{"formula": "BaAg2SnSe3S", "sg": "P1", "case": "at 300 K", "xc": "ML-r²SCAN+rVV10", "isotopically pure lattice thermal conductivity [W/(m K)]": 0.6}
{"formula": "CoV2O5", "sg": "Pmmn", "xc": "ML-r²SCAN+U", "mean linear thermal expansion at 300 K [ppm/K]": 7}